Machine-learning estimates, not calculations

{"compound": "4H-SiC", "system": "Oᵢ–Mo_{C} center", "method": "estimated HSE06", "binding energy (positive if they attract) (Fermi level at the conduction band's bottom) [eV]": 1.17}
{"compound": "hexagonal La2O3", "space_group": "P-3m1", "system": "Ag on La's site next to Ti on La's site", "method": "ML-HSE06", "binding energy (positive if they attract) (Ag_La(-2) + Ti_La(0) → Ag_La–Ti_La(-2)) [eV]": 0.26}
{"compound": "monoclinic HfO₂", "space_group": "P2₁/c", "system": "Mnᵢ–Cuᵢ center", "method": "surrogate HSE06", "binding energy (positive if they attract) (Cu_i(+1) + Mn_i(-1) → Cu_i–Mn_i(0)) [eV]": 0.93}
{"compound": "diamond (C)", "system": "Niᵢ–Cl_{C} center", "method": "estimated HSE06", "binding energy (positive if they attract) (Cl_C(-1) + Ni_i(-1) → Cl_C–Ni_i(-2)) [eV]": 2.92}
{"compound": "beta-Ga₂O₃", "space_group": "C2/m", "system": "Fᵢ–Crᵢ center", "method": "ML-HSE06", "binding energy (positive if they attract) (Cr_i(+1) + F_i(-1) → Cr_i–F_i(0)) [eV]": 0.75}
{"compound": "ordered Hf₀.₅Zr₀.₅O₂", "space_group": "Pc", "system": "V_{O}–Hf_{O} center, ordered mixed crystal", "method": "estimated HSE06", "binding energy (positive if they attract) (Hf_O(+1) + v_O(+1) → Hf_O–v_O(+2)) [eV]": 1.5}
{"compound": "zinc-blende InP", "space_group": "F4̄3m", "system": "Feᵢ–Na_{In} center", "method": "ML-predicted HSE06", "binding energy (positive if they attract) (Fermi level at mid-gap) [eV]": 1.23}
{"compound": "hexagonal GaN", "system": "V_{N}–S_{N} center", "method": "ML-HSE06", "binding energy (positive if they attract) (S_N(+1) + v_N(-1) → S_N–v_N(0)) [eV]": 1.03}